Machine-learning estimates, not calculations

crystal & symmetry & case & theory & remark & result \\
\hline
bixbyite indium sesquioxide & Ia$\bar{3}$, No. 206 & Zr-Na pair (Zr$_\text{In}$–Na$_\text{In}$) & ML-predicted HSE & - & E$_{b}$ (energy released on pairing) for Na$_\text{In}^{2-}$ + Zr$_\text{In}^{+}$ -> (Na$_\text{In}$–Zr$_\text{In}$)$^{-}$ 1.02 eV \\
β-Ga2O3 & C2/m & Ag on Ga's site next to interstitial C & estimated HSE & - & E$_{b}$ (energy released on pairing) for Ag$_\text{Ga}^{2-}$ + C$_\text{i}^{0}$ -> (Ag$_\text{Ga}$–C$_\text{i}$)$^{2-}$ 0.62 eV \\
monoclinic ZrO2 & P21/c & Mo on Zr's site next to Si on Zr's site & surrogate HSE & - & E$_{b}$ (energy released on pairing) for Fermi level at the host's own trapped hole's level 0.18 eV \\
hexagonal germanium oxide & - & Mg-Ca pair (Mg$_\text{Ge}$–Ca$_\text{Ge}$) & ML-estimated HSE & shallow levels aren't counted & (2-/3-) defect level above the top of the valence band 4.34 eV \\
wurtzite GaN & P63mc & interstitial F next to interstitial N & surrogate HSE & - & E$_{b}$ (energy released on pairing) for F$_\text{i}^{-}$ + N$_\text{i}^{+}$ -> (F$_\text{i}$–N$_\text{i}$)$^{0}$ 1.08 eV \\
indium gallium zinc oxide (InGaZnO$_{4}$) & P2/m, No. 10 & Be-Sn pair (Be$_\text{i}$–Sn$_\text{Zn}$), compositionally ordered alloy & surrogate HSE & shallow levels aren't counted & (2+/+) defect level above the top of the valence band 2.78 eV \\
B1 magnesium monoxide & - & H-H pair (H$_\text{i}$–H$_\text{i}$) & surrogate HSE & - & E$_{b}$ (energy released on pairing) for H$_\text{i}^{-}$ + H$_\text{i}^{-}$ -> (H$_\text{i}$–H$_\text{i}$)$^{2-}$ -0.18 eV \\
2H-aluminium nitride & - & Si-Mn pair (Si$_\text{Al}$–Mn$_\text{Al}$) & ML-estimated HSE & shallow levels aren't counted & (+/0) defect level above the top of the valence band 1.76 eV \\
hafnium zirconate (HfZrO$_{4}$) & Pc, No. 7 & Cr-C pair (Cr$_\text{i}$–C$_\text{Zr}$), compositionally ordered alloy & estimated HSE & - & E$_{b}$ (energy released on pairing) for neutral defects 2.2 eV \\
sapphire (aluminium oxide) & - & Sb-Ca pair (Sb$_\text{Al}$–Ca$_\text{Al}$) & surrogate HSE & - & E$_{b}$ (energy released on pairing) for Ca$_\text{Al}^{-}$ + Sb$_\text{Al}^{0}$ -> (Ca$_\text{Al}$–Sb$_\text{Al}$)$^{-}$ 0.25 eV \\
alpha-quartz SiO2 & P3221 & Lu on Si's site next to interstitial Na & ML-estimated HSE & shallow levels aren't counted & (+/0) defect level above the top of the valence band 1.13 eV \\
h-BN & P63/mmc & As on B's site next to interstitial Na & ML-predicted HSE & - & E$_{b}$ (energy released on pairing) for As$_\text{B}^{0}$ + Na$_\text{i}^{+}$ -> (As$_\text{B}$–Na$_\text{i}$)$^{+}$ 0.69 eV \\
3C-carborundum & F$\bar{4}$3m, No. 216 & In$_\text{i}$ migration, neutral charge state & ML-r²SCAN & - & migration barrier 1.95 eV \\
monoclinic hafnium dioxide & P2$_{1}$/c, No. 14 & Fe$_\text{i}$ migration, 3+ charge state & ML-estimated HSE & - & migration barrier 3.37 eV \\
germanium-I & - & Zn-Ga pair (Zn$_\text{Ge}$–Ga$_\text{Ge}$) & ML-HSE & - & E$_{b}$ (energy released on pairing) for Ga$_\text{Ge}^{-}$ + Zn$_\text{Ge}^{2-}$ + h⁺ -> (Ga$_\text{Ge}$–Zn$_\text{Ge}$)$^{2-}$ -0.38 eV \\
disilicon dinitride oxide (Si$_{2}$N$_{2}$O) & Cmc2$_{1}$, No. 36 & Co-vacancy pair (Co$_\text{i}$–V$_\text{O}$) & ML-estimated HSE & shallow levels aren't counted & (2+/+) defect level below the bottom of the conduction band 5.18 eV \\
zinc-blende SiGe & F-43m & H on Si's site next to P on Si's site, an ordered alloy & ML-HSE & shallow levels aren't counted & acceptor ionization energy (0/-) 0.17 eV \\
diamond-cubic carbon & Fd$\bar{3}$m, No. 227 & vacancy-mediated vanadium diffusion on the C sublattice, 1- charge state & surrogate HSE & - & migration barrier 7.23 eV \\
c-elemental silicon & - & Sb-Ni pair (Sb$_\text{Si}$–Ni$_\text{Si}$) & surrogate HSE & shallow levels aren't counted & (+/0) defect level above the top of the valence band 0.46 eV \\
rutile SnO2 & P42/mnm & Se on O's site next to Ta on Sn's site & estimated HSE & - & E$_{b}$ (energy released on pairing) for Fermi level in the middle of the gap -0.02 eV \\
2H-MoS2 & P63/mmc & Mg on Mo's site next to Sr on Mo's site & ML-predicted HSE & shallow levels aren't counted & (-/2-) defect level above the top of the valence band 0.79 eV \\
rhombohedral perovskite lanthanum aluminum oxide & - & P-Ga pair (P$_\text{O}$–Ga$_\text{Al}$) & ML-predicted HSE & shallow levels aren't counted & (5+/3+) defect level above the top of the valence band 1.45 eV \\
alpha-calcium difluoride & - & Y-P pair (Y$_\text{Ca}$–P$_\text{F}$) & estimated HSE & shallow levels aren't counted & (3+/2+) defect level above the top of the valence band 3.05 eV \\
wurtzite zinc monoxide & P6$_{3}$mc, No. 186 & N-Cd pair (N$_\text{O}$–Cd$_\text{Zn}$) & ML-estimated HSE & shallow levels aren't counted & acceptor ionization energy (0/-) 1.61 eV \\
fcc copper & Fm$\bar{3}$m, No. 225 & migration of the S$_\text{Cu}$–V$_\text{Cu}$ pair & ML-estimated r²SCAN & - & migration barrier 0.75 eV \\
anatase titanium(IV) oxide & - & Y-Al pair (Y$_\text{Ti}$–Al$_\text{Ti}$) & ML-predicted HSE & shallow levels aren't counted & (+/0) defect level above the top of the valence band 0.73 eV \\